According to ML-HSE, a (100)-oriented surface of CaO5SrTe [C2/c, No. 15] (from the bulk band edges) has an ionization energy of 6.48 eV.

According to ML-HSE, the (10-14) surface of PtSe2 [R-3m] (from the bulk band edges) has an ionization energy of 5.78 eV.

At the ML-HSE level, a (001)-oriented surface of trirutile-type Al2O6Te (from the bulk band edges) shows an ionization energy of 7.36 eV.

At the ML-HSE level, a (122)-oriented surface of As3AuCsPrS9 [P-1, No. 2] (from the bulk band edges) (remark: 4f levels left out) shows an ionization energy of 6.04 eV.

According to ML-r2SCAN+U, a (10-12)-oriented surface of MoO4Sc [P-3m1, No. 164] (from the bulk band edges) has an ionization energy of 5.82 eV.

According to ML-HSE, a (10-14)-oriented surface of MoO12Tl6 [R-3, No. 148] (from the bulk band edges) has an ionization energy of 7.32 eV.

At the ML-r²SCAN level, a (001)-oriented surface of CrNdO8W2 [P-1, No. 2] (from the bulk band edges) (remark: 4f levels left out) shows an ionization energy of 4.08 eV.

According to ML-r2SCAN+U, a (11-20)-oriented surface of F6In2Ti [P-3, No. 147] (from the bulk band edges) has an ionization energy of 5.74 eV.

At the ML-HSE level, a (100)-oriented surface of Ag3B6IO10 [Pnma, No. 62] (from the bulk band edges) shows an ionization energy of 7.39 eV.

At the ML-r2SCAN+rVV10 level, a (110)-oriented surface of AsBaCuSr [F-43m, No. 216] (from the bulk band edges) shows an ionization energy of 2.81 eV.

According to ML-r²SCAN, a (001)-oriented surface of C4N4S3 [P2_1/m, No. 11] (from the bulk band edges) has an ionization energy of 6.53 eV.

According to ML-r2SCAN+rVV10, a (210)-oriented surface of AsBaHgRb [F-43m, No. 216] (from the bulk band edges) has an ionization energy of 2.86 eV.

According to ML-r2SCAN+rVV10, a (0001)-oriented surface of Fr2H3Rb [P-3, No. 147] (from the bulk band edges) has an ionization energy of 2.87 eV.

According to ML-HSE, the (401) surface of MgB2C2 [Cmce] (from the bulk band edges) has an ionization energy of 4.76 eV.

At the ML-r2SCAN+rVV10 level, the (100) surface of ZnIn2S4 [I-4] (from the bulk band edges) shows an ionization energy of 7.22 eV.

At the ML-r2SCAN+U level, a (10-17)-oriented surface of MnO6SnZn2 [R3, No. 146] (from the bulk band edges) shows an ionization energy of 7.19 eV.

According to ML-HSE, the (110) surface of HgGa2S4 [I-4] (from the bulk band edges) has an ionization energy of 7.33 eV.

At the ML-r²SCAN level, a (100)-oriented surface of holmium niobate [I4_1/amd, No. 141] (from the bulk band edges) (remark: 4f levels left out) shows an ionization energy of 8.10 eV.

According to ML-HSE, a (210)-oriented surface of Ga2Sb2Sr [P2/m, No. 10] (from the bulk band edges) has an ionization energy of 3.70 eV.

At the ML-HSE level, a (10-1)-oriented surface of Cs3F8 [P2_1/c, No. 14] (from the bulk band edges) shows an ionization energy of 8.45 eV.

According to ML-HSE, a (100)-oriented surface of Au2Li2OSe [C2/c, No. 15] (from the bulk band edges) has an ionization energy of 4.92 eV.

According to ML-HSE, a (10-1)-oriented surface of F12KMo2S3Sn3 [P1, No. 1] (from the bulk band edges) has an ionization energy of 6.08 eV.

At the ML-r2SCAN+rVV10 level, a (11-22)-oriented surface of As2NaRb5 [P6_3/mmc, No. 194] (from the bulk band edges) shows an ionization energy of 2.07 eV.

At the ML-HSE level, the (012) surface of C14H14Cl4O [P-1] (from the bulk band edges) shows an ionization energy of 6.33 eV.